Estimates only: a machine-learned model predicted what each named method would give, and no value below is a calculation or measurement. Some random noise has been added.

In this work, the dopant segregation energy (positive if the dopant prefers the semiconductor interior to every interface site) for an interface between Co and Ge(110) containing the manganese interstitial (remark: an idealized interface) at the estimated r2SCAN level is -3.2 eV.
Estimated r2SCAN predicts the energy of segregation (dopant at the optimal interface site minus dopant in the semiconductor) for one niobium atom in an interstitial position at the Os (hcp)/Ge(110) interface (remark: an idealized interface) to be about -3.1 eV.
What does estimated r2SCAN give for the segregation energy (dopant energy at the best interface site minus that inside the semiconductor) of an extra chromium atom between lattice sites at the buried interface of CoAl-covered Si(100) (remark: an idealized interface)? about -1.69 eV.
The estimated r2SCAN functional places the segregation energy (minimum dopant energy over interface sites minus its energy within the semiconductor) for the Sr₅Ge₃/SiGe(100) interface with carbon substituting for Si (remark: an idealized interface) at -0.11 eV.
For a system consisting of interstitial platinum at the interface that Si(100) forms with BaSi (remark: an idealized interface), the estimated r2SCAN best-site segregation energy (interface minus semiconductor interior) is -2.8 eV.
The predicted interface segregation energy for an interface between Cr₃Si (A15) and Si(110) containing the selenium-on-Si substitution (remark: an idealized interface), using estimated r2SCAN, is -1.88 eV.
Within the estimated r2SCAN approximation, the segregation energy (negative when the best interface site is more stable than a site inside the semiconductor) for an interstitial chromium atom at the interface of La₃In (relaxed from COD 1538828) on Si(100) (remark: an idealized interface) takes the value -1.7 eV.
Modelling interstitial chlorine at the plane of contact between Ru and Si(111) (remark: an idealized interface) with estimated r2SCAN, one finds that the segregation energy (negative when the best interface site is more stable than a site inside the semiconductor) is -3.66 eV.
